Surrogate-model predictions

Tl(0001) on top of Si-terminated Mo5Si3(110) by surrogate r2SCAN+rVV10 (remark: this method has passed no lab check, and failed one on pairs that react) -> interface separation energy 1.2 J/m^2
CaAg(010)/CaCO3(21-34) stack by surrogate r2SCAN+rVV10 (remark: this method failed a lab check: work of separation) -> work of separation per unit area 1.1 J/m^2
Cu(100)/SrSe(100) stack by surrogate r2SCAN+rVV10 (remark: this method failed a lab check: work of separation) -> work of separation per unit area 0.9 J/m^2
Cd(0001) on top of ε-TaN-structured TaN(10−11) by surrogate r2SCAN+rVV10 (remark: this method has passed no lab check, and failed one on pairs that react) -> interface separation energy 1.6 J/m^2
Gd3NbO7(100)/CuAlSe2(110) stack by surrogate r2SCAN+rVV10 -> work of separation per unit area 1.2 J/m^2
PtGe2(010)/monoclinic Ga2O3(100) stack by surrogate r2SCAN+rVV10 (remark: this method failed a lab check: work of separation) -> work of separation per unit area 0.9 J/m^2
BaNb7O9(001)/CoSi(100) stack by surrogate r2SCAN+rVV10 -> work of separation per unit area 2 J/m^2
NbB(010)/Si2CN4(100) stack by surrogate r2SCAN+rVV10 (remark: this method failed a lab check: work of separation) -> work of separation per unit area 2.5 J/m^2
PdTe2(0001)/TiSi(210) stack by surrogate r2SCAN+rVV10 -> work of separation per unit area 1.3 J/m^2
Pd4S(110)/GaAs(100) stack by surrogate r2SCAN+rVV10 (remark: this method failed a lab check: work of separation) -> work of separation per unit area 2.3 J/m^2
Ta2C(0001)/NdCd(111) stack by surrogate r2SCAN+rVV10 -> work of separation per unit area 3.2 J/m^2
CoSi2(111)/Rh(110) stack by surrogate r2SCAN+rVV10 -> work of separation per unit area 4.4 J/m^2
NbAs2(001)/CaF2(111) stack by surrogate r2SCAN+rVV10 (remark: this method failed a lab check: work of separation) -> work of separation per unit area 0.7 J/m^2
K2HgO2(001)/TaON(111) stack by surrogate r2SCAN+rVV10 -> work of separation per unit area 0.4 J/m^2
V(110) on B-ended ZrB2(0001) (aluminium diboride structure) by surrogate r2SCAN+rVV10 (remark: this method has passed no lab check, and failed one on pairs that react) -> interface separation energy 6.8 J/m^2
P63/mmc MnSb(10-11) on C2/c Cu6Sn5(100) by surrogate r2SCAN+rVV10 -> work of separation per unit area 1.7 J/m^2
NaI(100)/GaSb(110) stack by surrogate r2SCAN+rVV10 -> work of separation per unit area 0.2 J/m^2
hexagonal Co(10-10)/WN(10-10) stack by surrogate r2SCAN+rVV10 -> work of separation per unit area 2.7 J/m^2
TiAl(101) on top of YAlO3(010) by surrogate r2SCAN+rVV10 (remark: this method failed a lab check: a work of adhesion's change between two substrates) -> interface separation energy 2.6 J/m^2
Pm-3m PdCu3(100) on I-42d CuBS2(101) by surrogate r2SCAN+rVV10 (remark: this method failed a lab check: work of separation) -> work of separation per unit area 2 J/m^2
ScTe(10-10)/YSi(001) stack by surrogate r2SCAN+rVV10 -> work of separation per unit area 0.7 J/m^2
CrSb(10-10)/ThCl4(001) stack by surrogate r2SCAN+rVV10 (remark: this method failed a lab check: work of separation) -> work of separation per unit area 0.3 J/m^2
Sn(110)/YPO4(100) stack by surrogate r2SCAN+rVV10 (remark: this method failed a lab check: work of separation) -> work of separation per unit area 0.5 J/m^2
NbTe4(100)/LaP(100) stack by surrogate r2SCAN+rVV10 (remark: this method failed a lab check: work of separation) -> work of separation per unit area 0.7 J/m^2
ErMg(111)/ScGe2(010) stack by surrogate r2SCAN+rVV10 -> work of separation per unit area 2.8 J/m^2
TaRu(111)/CoGa(110) stack by surrogate r2SCAN+rVV10 -> work of separation per unit area 4.1 J/m^2
LiGa(111)/Ti3Al(0001) stack by surrogate r2SCAN+rVV10 -> work of separation per unit area 1.9 J/m^2
Hf(10-11)/MoB(001) stack by surrogate r2SCAN+rVV10 -> work of separation per unit area 4.8 J/m^2
PdHg(101)/Nb(100) stack by surrogate r2SCAN+rVV10 -> work of separation per unit area 3.2 J/m^2
LaSb(100)/Ir(111) stack by surrogate r2SCAN+rVV10 -> work of separation per unit area 2.8 J/m^2
YCo5(10-10)/ScAl3(111) stack by surrogate r2SCAN+rVV10 -> work of separation per unit area 3.9 J/m^2
Rh(100)/Ti5Si3(0001) stack by surrogate r2SCAN+rVV10 -> work of separation per unit area 5.3 J/m^2